Surrogate-model predictions

K(110) on Li-ended LiAlO2(101) (γ-LiAlO2 structure)
functional: ML-estimated r2SCAN+rVV10
remark: this method failed a lab check: a work of adhesion's change between two substrates
work of separation: 0.38 J/m²

Fe3Si(110) [Fm-3m]/PbZrO3(001) [Pbam] junction
functional: ML-estimated r2SCAN+rVV10
remark: this method failed a lab check: work of separation
work of separation: 1.81 J/m²

Fm-3m NbN(100) on Pm-3m CsBr(110)
functional: ML-estimated r2SCAN+rVV10
remark: this method failed a lab check: work of separation
work of separation: 0.46 J/m²

Cs(100) [Im-3m]/V3B4(110) [Immm] junction
functional: ML-estimated r2SCAN+rVV10
work of separation: 1.21 J/m²

Ru(10-11) [P63/mmc]/Sn(101) [I41/amd] junction
functional: ML-estimated r2SCAN+rVV10
work of separation: 3.47 J/m²

Fm-3m SnF3(111) on F-43m SiC(111)A
functional: ML-estimated r2SCAN+rVV10
work of separation: 3.29 J/m²

V(110) [Im-3m]/Sr2SnS4(100) [Ama2] junction
functional: ML-estimated r2SCAN+rVV10
remark: this method failed a lab check: work of separation
work of separation: 2.1 J/m²

Ir2Si(001) [Pnma]/RbYS2(0001) [R-3m] junction
functional: ML-estimated r2SCAN+rVV10
remark: this method failed a lab check: work of separation
work of separation: 0.4 J/m²

TiAl3(001) [I4/mmm]/CuS(0001) [P63/mmc] junction
functional: ML-estimated r2SCAN+rVV10
work of separation: 2.84 J/m²

Pnma GdAlO3(001) on F-43m GaP(110)
functional: ML-estimated r2SCAN+rVV10
work of separation: 1.62 J/m²

DyH2(111) [Fm-3m]/TbHg(111) [Pm-3m] junction
functional: ML-estimated r2SCAN+rVV10
work of separation: 1.63 J/m²

HfRu(111) [Pm-3m]/ScRh3(110) [Pm-3m] junction
functional: ML-estimated r2SCAN+rVV10
work of separation: 5.06 J/m²

V2C(110) [Pbcn]/WC(11-20) [P-6m2] junction
functional: ML-estimated r2SCAN+rVV10
work of separation: 5.13 J/m²

YSi(010) [Cmcm]/CoSn2(101) [I4/mcm] junction
functional: ML-estimated r2SCAN+rVV10
work of separation: 1.88 J/m²

MgCu2(111) [Fd-3m]/GdNbO4(110) [C2/c] junction
functional: ML-estimated r2SCAN+rVV10
remark: this method failed a lab check: work of separation
work of separation: 1.81 J/m²

LaB6(111) [Pm-3m]/RuAl(110) [Pm-3m] junction
functional: ML-estimated r2SCAN+rVV10
work of separation: 2.81 J/m²